Approximate values from a learned model:

Calculations on YBiCoS5 in Cmme with ML-r²SCAN+rVV10 yield a vibrational Helmholtz free energy at 1000 K of -367 meV atom⁻¹. Calculations on AgBiNiTeO6 in Pc with ML-DFT (r2SCAN) yield a vibrational Helmholtz free energy at 1000 K of -269 meV atom⁻¹. With ML-r²SCAN+rVV10, we obtain for Hf(CN2)Cl2 in Cmmm, no. 65 a vibrational Helmholtz free energy at 1000 K of -244 meV atom⁻¹. With ML-r²SCAN+rVV10, we obtain for HfTi2S6 in C2/m a vibrational Helmholtz free energy at 1000 K of -323 meV atom⁻¹. With ML-r²SCAN+rVV10, we obtain for ThMgBr3Cl3 in I-42m a vibrational Helmholtz free energy at 1000 K of -470 meV atom⁻¹. With ML-r²SCAN+U+rVV10, we obtain for FePdBr6 in P-31c, no. 163 a vibrational Helmholtz free energy at 1000 K of -480 meV atom⁻¹. Calculations on lanthanum orthoarsenate in I4_1/a, no. 88 with ML-r²SCAN+rVV10 yield a vibrational Helmholtz free energy at 1000 K of -218 meV atom⁻¹. With ML-DFT (r2SCAN), we obtain for molybdic anhydride in P6_3mc, no. 186 a vibrational Helmholtz free energy at 1000 K of -193 meV atom⁻¹. With ML-r²SCAN+rVV10, we obtain for Sr2NpInCu3S7 in Imma a vibrational Helmholtz free energy at 1000 K of -399 meV atom⁻¹. Calculations on Na2As2S6 in P2_1/m, no. 11 with ML-DFT (r2SCAN) yield a vibrational Helmholtz free energy at 1000 K of -399 meV atom⁻¹. With ML-r²SCAN+rVV10, we obtain for BeCdZn2Se4 in I-42m, no. 121 a vibrational Helmholtz free energy at 1000 K of -393 meV atom⁻¹. Calculations on YOF in P4/nmm with ML-DFT (r2SCAN) yield a vibrational Helmholtz free energy at 1000 K of -251 meV atom⁻¹. Calculations on SrCu(SeO3)2 in C2/c, no. 15 with ML-DFT (r2SCAN) yield a vibrational Helmholtz free energy at 1000 K of -259 meV atom⁻¹. With ML-DFT (r2SCAN), we obtain for BaPtSbO6 in P312 a vibrational Helmholtz free energy at 1000 K of -246 meV atom⁻¹. Calculations on ScCu5 in P6/mmm, no. 191 with ML-DFT (r2SCAN) yield a vibrational Helmholtz free energy at 1000 K of -389 meV atom⁻¹. With ML-DFT (r2SCAN), we obtain for CdCo3S4 in P-1 a vibrational Helmholtz free energy at 1000 K of -357 meV atom⁻¹.